Estimates for ideal, clean interfaces

With ML-estimated r2SCAN+rVV10, we obtain for rhombohedral Bi(0001) on an orthorhombic MoP2(111) substrate an interfacial work of separation of 0.79 J m⁻².

Calculations on Ta(110) on LiCl(110) (rock salt structure) with ML-estimated r2SCAN+rVV10 (remark: this method failed a lab check: a work of adhesion's change between two substrates) yield an interfacial work of separation of 0.72 J m⁻².

Calculations on tetragonal Rb2HgO2(101) on a trigonal Sm2O2S(01-11) substrate with ML-estimated r2SCAN+rVV10 yield an interfacial work of separation of 0.74 J m⁻².

With ML-estimated r2SCAN+rVV10, we obtain for CsCl-type NdCd(110) on a Th3P4-type Th3Sb4(110) substrate (remark: this method failed a lab check: work of separation) an interfacial work of separation of 1.6 J m⁻².

With ML-estimated r2SCAN+rVV10, we obtain for hexagonal Re(10-10) on a tetragonal MnAl(201) substrate an interfacial work of separation of 4.17 J m⁻².

With ML-estimated r2SCAN+rVV10, we obtain for the PdSi(111)/Sb(0001) interface (remark: this method has passed no lab check, and failed one on pairs that react) an interfacial work of separation of 0.99 J m⁻².

With ML-estimated r2SCAN+rVV10, we obtain for tetragonal CoPt(101) on a monoclinic NbSb2(10-1) substrate an interfacial work of separation of 2.17 J m⁻².

Calculations on β′-TaRu(101) on a tetragonal Ba2SnO4(001) substrate with ML-estimated r2SCAN+rVV10 (remark: this method failed a lab check: work of separation) yield an interfacial work of separation of 1.83 J m⁻².